Learned estimates of DFT results for materials that may not exist

Within ML-r2SCAN, from the Fermi surface, ordered IrIn0.2Al0.8 [P4/mmm] is found to have an average unscreened plasma frequency of 4.71 eV.
Fm-3m Li2S(111) on P42/nmc HfO2(001) was studied in ML-r2SCAN+rVV10 (remark: this method failed a lab check), where its ideal work of separation equals 0.57 J m⁻².
Within ML-DFT (r2SCAN), the TiNi3/InAlP2 (110) metal-semiconductor junction is found to have an energy per unit interface area of 0.86 J m⁻².
Within ML-r2SCAN+rVV10, glassy Ge22Sb15Se63 (at.%) (remark: a learned potential made the glass) is found to have an elastic modulus of 17.3 GPa.
glassy Si0.9Ti0.1O1.31N0.46 was studied in an ML model of a learned potential, where its ρ equals 2.56 g/cc.
Within ML-r2SCAN with hybrid band edges, amorphous N0.7Mg0.3O2.05 on 4H-SiC (remark: a learned potential made the glass; this method failed a lab check) is found to have a conduction band offset (N0.7Mg0.3O2.05 relative to 4H-SiC) of 1.75 eV.
Within an ML model of a learned potential, glassy (GeO2)0.732(SrO)0.237(La2O3)0.031 is found to have a ρ of 3.96 g/cc.
Within ML-r2SCAN+rVV10 with HSE06 band edges, Mg2Sn (110) with a Sr3V2O8 (0001) overlayer is found to have an Ev(Sr3V2O8) - Ev(Mg2Sn) of -4.68 eV.
Within ML-DFT (r2SCAN), Ta3Mn5Zn5Pd2Ru8Au2 [I4mm] is found to have a formation energy per atom of -0.30 eV atom⁻¹.
An Al atom occupying a Si lattice site in ZnSiAs2 [I-42d] (in the growth that favours it most) was studied in ML-r2SCAN with HSE06 band edges (remark: further charges may be stable), where its midgap formation energy equals -0.33 eV.
Ho4As3 [I-43d] was studied in ML-r2SCAN+rVV10 (remark: 4f levels left out), where its estimated energy band gap equals 0.00 eV.
Within an ML model of a learned potential, glassy (MgO)0.72(La2O3)0.22(SiO2)0.061 is found to have a ρ of 4.53 g/cc.
Within ML-r2SCAN+rVV10, MoN-terminated MoN (11−20) covered by Al3Sc (111) (remark: this method failed a lab check) is found to have an ideal work of separation of 3.17 J m⁻².
CuZnGaS3 [I212121] was studied in ML-DFT (r2SCAN), where its high-frequency dielectric constant ε∞ (r2SCAN) equals 6.82.
Hg3In2Te6 [R3] was studied in ML-r2SCAN+rVV10, where its isotopically pure average lattice thermal conductivity at room temperature (r2SCAN, BTE) equals 0.53 W/m·K.
NpTeCl4O2 [I-4m2] was studied in ML-r2SCAN+rVV10, where its formation energy per atom equals -1.81 eV atom⁻¹.
glassy (Al2O3)0.399(MgO)0.449(La2O3)0.051(SiO2)0.101 was studied in an ML model of a learned potential, where its ρ equals 3.20 g/cc.
Within ML-DFT (r2SCAN), amorphous Y41Sc22Ti20Si17 oxide (remark: a learned potential made the glass) is found to have an energy of formation (E_form) of -3.45 eV atom⁻¹.
Within ML-DFT (r2SCAN), a single gold impurity atom in In [I4/mmm] is found to have an enthalpy of solution from the pure element of 0.04 eV.
La4N2Te3 [C2] was studied in ML-r2SCAN+rVV10, where its CBM effective mass equals 0.90 m0.
A Ge antisite on the Y site in Y3CuGeSe7 [P63] was studied in ML-hybrid DFT (HSE06) (remark: further charges may be stable), where its transition level ε(0/-) measured from the VBM equals 0.33 eV.
Within ML-DFT (r2SCAN), an InCd gate electrode on a-HfSiO4 (remark: a learned potential made the glass; this method failed a lab check) is found to have an EWF of 4.08 eV.
A (10-14) slab of LaHfN2 [R-3m] was studied in an ML model of the study of adsorption in HSE06 (starting from r2SCAN's structures), where its HSE06 adsorption energy of S equals -1.71 eV.
The (10-10) surface of Ba4Sb2O9 [P63/m] (from the bulk band edges) was studied in ML-DFT (r2SCAN), where its ionisation energy equals 4.30 eV.